Estimates from a network trained on simulations for real and hypothetical materials (not first-principles results).

P6_3/mmc C(0001)/Fd-3m LiZn(100) junction / ML-r²SCAN+rVV10 (remark: this method failed a lab check) / W_sep: 0.48 J/m^2
Fm-3m Xe(110) on Pnnm Bi2O2S(110) / ML-r²SCAN+rVV10 (remark: this method failed a lab check) / W_sep: 0.15 J/m^2
Pnma IrSi(101) on P-4m2 HgCdTe2(001) [zincblende (100)] / ML-r²SCAN+rVV10 (remark: this method failed a lab check) / W_sep: 1.01 J/m^2
P6_3/mmc Mo2GaC(0001)/P-4m2 AlInAs2(100) [zincblende (110)] junction / ML-r²SCAN+rVV10 (remark: this method failed a lab check) / W_sep: 3.02 J/m^2
Fd-3m Si(100)/Cmc2_1 K2S3(110) junction / ML-r²SCAN+rVV10 (remark: this method failed a lab check) / W_sep: 1.05 J/m^2
Pnma YAlO3(001) on R-3c PrAlO3(10-14) / ML-r²SCAN+rVV10 (remark: this method failed a lab check) / W_sep: 3.99 J/m^2
P6_3/mmc Ti2InN(0001)/Fd-3m C(110) junction, fit 4 / ML-r²SCAN+rVV10 (remark: this method failed a lab check) / W_sep: 6.04 J/m^2
P4/mmm TiAl(101)/Cmcm La3TaO7(110) junction, fit 2 / ML-r²SCAN+rVV10 (remark: this method failed a lab check) / W_sep: 1.43 J/m^2
P-3m1 CaCd2As2(0001)/C2/m As2Te3(001) junction / ML-r²SCAN+rVV10 (remark: this method failed a lab check) / W_sep: 0.51 J/m^2
Cmmm Ta5B6(010) on I-42d CuGaSe2(103), fit 2 / ML-r²SCAN+rVV10 (remark: this method failed a lab check) / W_sep: 2.27 J/m^2
Fm-3m BaF2(111)/R-3 MgPSe3(0001) junction / ML-r²SCAN+rVV10 (remark: this method failed a lab check) / W_sep: 0.24 J/m^2
C2/m Hf2Te(100)/Ia-3 Tm2O3(110) junction / ML-r²SCAN+rVV10 (remark: this method failed a lab check) / W_sep: 1.27 J/m^2
R-3m NaYS2(10-14)/F-43m GaAs(110) junction / ML-r²SCAN+rVV10 (remark: this method failed a lab check) / W_sep: 0.53 J/m^2
P63mc BeO(10-10) on Fm-3m LaSe(100) / ML-r²SCAN+rVV10 (remark: this method failed a lab check) / W_sep: 0.88 J/m^2
R-3 CaSnF6(01-12)/P-42_1c Pd4S(110) junction / ML-r²SCAN+rVV10 (remark: this method failed a lab check) / W_sep: 0.67 J/m^2
P6_3/mmc Ti3SiC2(0001)/F-43m ScNiSb(100) junction / ML-r²SCAN+rVV10 (remark: this method failed a lab check) / W_sep: 3.26 J/m^2
F-43m AlAs(110)/P-3m1 Ge2Sb2Te5(0001) junction / ML-r²SCAN+rVV10 (remark: this method failed a lab check) / W_sep: 0.29 J/m^2
P6/mmm YB2(10-11) on Pm-3m HoHg(110) / ML-r²SCAN+rVV10 (remark: this method failed a lab check) / W_sep: 2.27 J/m^2
I4/mmm In(001)/P2_1/c NdS2(010) junction, fit 3 / ML-r²SCAN+rVV10 (remark: this method failed a lab check) / W_sep: 0.61 J/m^2
Fm-3m Au(110)/F-43m LiZnP(110) junction / ML-r²SCAN+rVV10 (remark: this method failed a lab check) / W_sep: 1.53 J/m^2
Fm-3m CdF2(110)/Fd-3m Ge(110) junction / ML-r²SCAN+rVV10 (remark: this method failed a lab check) / W_sep: 1.25 J/m^2
R-3m PdCoO2(01-12)/C2/m HgCdO2(11-1) junction / ML-r²SCAN+rVV10 (remark: this method failed a lab check) / W_sep: 1.17 J/m^2
Pbcn MgNb2O6(010)/P2/c Lu2WO6(001) junction / ML-r²SCAN+rVV10 (remark: this method failed a lab check) / W_sep: 2.47 J/m^2
Im-3m Mo(110)/Aea2 Si2CN4(100) junction / ML-r²SCAN+rVV10 (remark: this method failed a lab check) / W_sep: 2.28 J/m^2
Pm-3m ScF3(110)/I-4 Ni3P(110) junction / ML-r²SCAN+rVV10 (remark: this method failed a lab check) / W_sep: 0.72 J/m^2
Pm-3m TbHg(110)/R3m MoS2(0001) junction / ML-r²SCAN+rVV10 (remark: this method failed a lab check) / W_sep: 1.12 J/m^2
P63/mmc Ti2GaC(0001) on Pmc21 AlInN2(110) [wurtzite (10-10)] / ML-r²SCAN+rVV10 (remark: this method failed a lab check) / W_sep: 4.02 J/m^2
Fm-3m Ca(100)/P-43m Cu3TaTe4(110) junction / ML-r²SCAN+rVV10 (remark: this method failed a lab check) / W_sep: 1.53 J/m^2
Pnma BeAl2O4(101) on Cmcm Fe3Al2Si4(010) / ML-r²SCAN+rVV10 (remark: this method failed a lab check) / W_sep: 2.18 J/m^2
I4/mmm MoSi2(101) on I4/mmm Ca4Sb2O(001) / ML-r²SCAN+rVV10 (remark: this method failed a lab check) / W_sep: 1.11 J/m^2
C2/m Gd3BiO3(100) on I-42m Cu2CdGeSe4(001) / ML-r²SCAN+rVV10 (remark: this method failed a lab check) / W_sep: 1.15 J/m^2
Pm-3m Pd3Sn(111) on P3221 SiO2(10-10) / ML-r²SCAN+rVV10 (remark: this method failed a lab check) / W_sep: 2.04 J/m^2